Predictions of a model fitted to DFT for real and hypothetical materials (not simulated directly)

We ran ML-DFT-r2SCAN on SrCu3O (space group Pm-3m) and found that its electron spin polarisation at εF is -9 %.

We ran ML-DFT-r2SCAN on Y2PdAu (space group Amm2) and found that its reflectance at 633 nm is 55.7 %.

We ran ML-DFT-r2SCAN on Y4GaC2Sb (space group P-6m2) and found that its ρλ along the worst axis is 356 ×10⁻¹⁶ Ω m².

When MnRh6SiAs3 (space group P-3) is calculated with ML-DFT-r2SCAN, the ε″ (interband, 1.5 eV) is 26.1.

We ran ML-DFT-HSE06 on CrMoC4F8 (space group R-3) and found that its clamped-ion polarisability is 15.6 Å³ per formula unit.

When TlSr3RhO6 (space group R-3c) is calculated with ML-r2SCAN shifted to the HSE06 gap, the birefringence in the long-wavelength limit is 0.222.

When EuPdIn2 (space group Cmcm) is calculated with ML-DFT-r2SCAN, the unscreened Drude plasma energy is 4.00 eV.

We ran ML-DFT-r2SCAN on Sr2FeZn3Ge4 (space group P-4m2) and found that its P-wave velocity VP is 4.34 km/s.